1. (0001)-oriented Sn$_{14}$Ta$_{14}$CaN$_{35}$ surface (P$\bar{6}$, hexagonal): an ML model of the study of adsorption in HSE06+D4 (starting from r²SCAN's structures) E$_{ads}$(H) from HSE06+D4 -0.6 eV
2. Ca7GeN6 (Pbcn), C on N's site: ML-HSE06 (remark: further charges may be stable) E(0/-) - E$_{VBM}$ 1.5 eV
3. In$_4$Hg (P2$_1$/m, monoclinic): ML-r2SCAN estimated VBM–CBM gap 0.0 eV
4. single-layer PdSe$_2$ in contact with Cu$_3$Au(111): ML-r²SCAN+rVV10 with HSE06 band edges (remark: this method failed a lab check) E$_c$ − E$_F$ at the interface 0.9 eV